# Values estimated by a neural network for known or invented materials

Pb(001)/CaF2(110) stack by ML-r²SCAN+rVV10 with HSE06 band edges => φ_Bn 4.46 eV
Mo(110)/zinc blende-structured SiC(110) stack by ML-r²SCAN+rVV10 with HSE06 band edges => φ_Bn 0.55 eV
Bi(0001)/CaCO3(10−14) stack by ML-r²SCAN+rVV10 with HSE06 band edges => φ_Bn 3.75 eV
Al(001)/SrO(001) stack by ML-r²SCAN+rVV10 with HSE06 band edges => φ_Bn 1.36 eV